compound	space group	case	method	remark	VBM depth below vacuum [eV]
orthorhombic BeF4Rb2(010)	Pnma, orthorhombic	from the bulk band edges	ML-HSE06	-	9.31
hexagonal BaGa3Lu3O21Sr2Zn9(11-20)	P63mc, hexagonal	from the bulk band edges	ML-HSE06	-	6.68
monoclinic O3Pr3Sb(001)	C2/m, monoclinic	from the bulk band edges	ML-r2SCAN	4f levels left out	2.42
orthorhombic PSY(100)	Pnma, orthorhombic	from the bulk band edges	ML-HSE06	-	4.46
monoclinic BaSnSr2Te4(111)	P2/m, monoclinic	from the bulk band edges	ML-r2SCAN+rVV10	-	4.37
GdSc3O6	Ia-3	(111) surface, from the bulk band edges	ML-HSE06	-	7.00
trigonal CsN4TaW(21-30)	P-3, trigonal	from the bulk band edges	ML-HSE06	-	5.76
rhombohedral N6O24SrZr4(01-12)	R-3, rhombohedral	from the bulk band edges	ML-HSE06	-	9.31
orthorhombic BGa2N3(310)	Cmc21, orthorhombic	from the bulk band edges	ML-r2SCAN	-	6.00
monoclinic O8TiW2(010)	C2/c, monoclinic	from the bulk band edges	ML-HSE06	-	9.68
trigonal HfInO6Sb(10-10)	P-31c, trigonal	from the bulk band edges	ML-HSE06	-	8.05
tetragonal O3PbZr(103)	I4/mcm, tetragonal	from the bulk band edges	ML-r2SCAN	-	5.67
orthorhombic Fr2S3Ti(100)	Pbcm, orthorhombic	from the bulk band edges	ML-r2SCAN+rVV10	-	4.37
NiSr(SeO4)2	P-3m1	(10-12) surface, from the bulk band edges	ML-HSE06	-	8.97
monoclinic Nb2O6Se(001)	C2/c, monoclinic	from the bulk band edges	ML-HSE06	-	7.49
AgNbO3	R-3	(0001) surface, from the bulk band edges	ML-HSE06	-	6.16
monoclinic CoO11P4(100)	P21/c, monoclinic	from the bulk band edges	ML-HSE06	-	8.42
monoclinic N2PoZr2(001)	P21/m, monoclinic	from the bulk band edges	ML-HSE06	-	5.29
trigonal LiScTe2(11-20)	P-3m1, trigonal	from the bulk band edges	ML-r2SCAN+rVV10	-	4.90
Ba6SnNb4O18	R-3m	(10-14) surface, from the bulk band edges	ML-r2SCAN	-	5.10
alpha-AlAsO4(11-20)	-	from the bulk band edges	ML-HSE06	-	10.07
monoclinic C4H5ClN2O4(11-1)	P21/c, monoclinic	from the bulk band edges	ML-r2SCAN+rVV10	-	6.95
monoclinic AuCl4Cs(111)	C2/c, monoclinic	from the bulk band edges	ML-HSE06	-	8.06
Sr4Sn3O10	I4/mmm	(105) surface, from the bulk band edges	ML-HSE06	-	5.88
tetragonal AgGaSe4Zn2(101)	I-42m, tetragonal	from the bulk band edges	ML-r2SCAN	-	5.69
monoclinic O5PSb(001)	C2/c, monoclinic	from the bulk band edges	ML-HSE06	-	9.03
monoclinic H6Li2O6Sn(11-1)	P21/c, monoclinic	from the bulk band edges	ML-HSE06	-	7.60
Sr2CdSb2	Ibam	(010) surface, from the bulk band edges	ML-HSE06	-	3.47
triclinic Al2Se9(001)	P-1, triclinic	from the bulk band edges	ML-HSE06	-	5.79
Fe6GeO8	R-3	(2-1-13) surface, from the bulk band edges	ML-HSE06	-	5.12
monoclinic Cs3P7(40-1)	Cm, monoclinic	from the bulk band edges	ML-HSE06	-	3.93
Al4SiGeO2	Pnma	(110) surface, from the bulk band edges	ML-r2SCAN	-	4.60